ML-r2SCAN on a learned potential's paths gives O migration by the vacancy mechanism in BaNb2O6 (space group Pbam) (charge: -2, path: the easiest) a diffusion barrier of 0.58 eV.